Estimates, from a fitted model

Table. ML-estimated band gap [eV].
CdSi0.92Sn0.08As2 1.4
InSeF 2.2
NiCN1.6As0.4 1.9
NaInS1.9Se0.1 (R-3m) 2.8
Cu0.65Ga0.615Ge0.3Si0.075S2 2.4
Ho0.18Tm2.82MoCl3O6 (P63/m) 3.0
PbMg2As2O8 4.2
In2FeS3.8Se0.2 1.4